{"formula": "monoclinic LaTaO4 (lanthanum tantalate)", "sg": "P2_1/c", "case": "magnesium atom occupying a lanthanum lattice site, in the growth that favours it most", "xc": "ML-r2SCAN with HSE06 band edges", "remark": "further charges may be stable", "formation energy with Fermi level in mid gap [eV]": 1.15}
{"formula": "tetragonal SnTcO4", "sg": "I4_1md", "case": "technetium-on-tin antisite defect", "xc": "an ML model of the study of a defect (r2SCAN, against HSE06's band edges, with one trapped carrier's self-interaction removed)", "remark": "further charges may be stable", "defect's formation energy in mid-gap, under the growth that favours it [eV]": -0.03}
{"formula": "InAl2P3", "sg": "Cc", "case": "Ca on In's site, in the growth that favours it most", "xc": "ML-r2SCAN with HSE06 band edges", "remark": "further charges may be stable", "formation energy with Fermi level in mid gap [eV]": 1.93}
{"formula": "Tl2PbZrS4", "sg": "C2/c", "case": "Zr vacancy, in the growth that favours it most", "xc": "ML-r2SCAN+rVV10 with HSE06 band edges", "remark": "further charges may be stable", "formation energy with Fermi level in mid gap [eV]": 0.45}
{"formula": "chalcopyrite copper indium telluride", "case": "praseodymium atom occupying a copper lattice site, in the growth that favours it most", "xc": "ML-r2SCAN+rVV10 with HSE06 band edges", "remark": "further charges may be stable", "formation energy with Fermi level in mid gap [eV]": 2.71}
{"formula": "PdPo7O16", "sg": "P-1", "case": "interstitial H, in the growth that favours it most", "xc": "ML-r2SCAN with HSE06 band edges", "remark": "further charges may be stable", "formation energy with Fermi level in mid gap [eV]": 0.11}
{"formula": "YZnPO", "sg": "R-3m", "case": "Si on P's site, in the growth that favours it most", "xc": "ML-r2SCAN with HSE06 band edges", "remark": "further charges may be stable", "formation energy with Fermi level in mid gap [eV]": 1.00}
{"formula": "orthorhombic aluminum molybdate", "case": "fluorine atom occupying an oxygen lattice site, in the growth that favours it most", "xc": "ML-r2SCAN with HSE06 band edges", "remark": "further charges may be stable", "formation energy with Fermi level in mid gap [eV]": 0.83}
{"formula": "trigonal AlPO4 (aluminum phosphate)", "sg": "P3_121", "case": "aluminum-on-phosphorus antisite defect, in the growth that favours it most", "xc": "ML-r2SCAN with HSE06 band edges", "remark": "further charges may be stable", "formation energy with Fermi level in mid gap [eV]": 2.39}
{"formula": "monoclinic SrLa2O4", "sg": "P2_1/c", "case": "lanthanum-on-strontium antisite defect, in the growth that favours it most", "xc": "ML-r2SCAN with HSE06 band edges", "remark": "further charges may be stable", "formation energy with Fermi level in mid gap [eV]": -1.51}
{"formula": "monoclinic Hf3Zr2Ge5Se15", "sg": "Cc", "case": "gadolinium atom occupying a hafnium lattice site, in the growth that favours it most", "xc": "ML-r2SCAN+rVV10 with HSE06 band edges", "remark": "further charges may be stable", "formation energy with Fermi level in mid gap [eV]": 0.19}
{"formula": "orthorhombic HgCa2Te3", "sg": "Cmc2_1", "case": "tellurium interstitial, in the growth that favours it most", "xc": "ML-r2SCAN+rVV10 with HSE06 band edges", "remark": "further charges may be stable", "formation energy with Fermi level in mid gap [eV]": 1.08}